# Approximate values from a learned model for real and hypothetical materials (not first-principles results)

| formula | space group | method | result |
|---|---|---|---|
| PtP2O6 | Pmna | ML-r2SCAN + spin-orbit coupling | spin-orbit-induced spin splitting in the valence band 0.00 meV |
| GdB2C | P4_2/mbc, tetragonal | ML-r2SCAN | unscreened Drude plasma frequency ħω_p 2.35 eV |
| Ba2Sc2(B2O5)(BO3)2 | Immm | ML-r2SCAN | vibrational free energy F_vib at T = 100 K 92.8 meV/atom |
| Mg3Hg3TeSe5 | Ibam, orthorhombic | ML-r2SCAN+rVV10 and r2SCAN | averaged LO-phonon energy ELO 18.5 meV |
| AgVCl2F4 | C2 | ML-r2SCAN+rVV10 shifted to the HSE06 gap | 589 nm birefringence 1.13 |
| K2VF4 | P2_1/c, monoclinic | ML-r2SCAN | highest longitudinal-optic mode frequency at the Brillouin zone centre 503 1/cm |
| Fe3As2O4I4 | Cmce, orthorhombic | ML-HSE06 | double refraction 0.184 |
| Ti2PPb3O6 | P2_1/m, monoclinic | ML-r2SCAN+U+rVV10 | electronic DOS g(EF) 0.083 per eV per atom |
| C12H17Cl2Bi2O3Re | P1, triclinic | ML-r2SCAN+rVV10 shifted to the HSE06 gap | 589 nm birefringence 0.094 |
| Ti3Mn2Pd | Immm, orthorhombic | ML-r2SCAN | solar energy absorption of an opaque layer 40.7 % |
| C4H12I3CuN2 | P1, triclinic | ML-r2SCAN+rVV10 | DOS effective mass md* of the conduction band 1.43 m₀ |
| Na4Sc2Mn2Ge4Se12S3 | P4/nmm | ML-r2SCAN and r2SCAN+rVV10 | highest infrared-active longitudinal optical mode frequency 384 1/cm |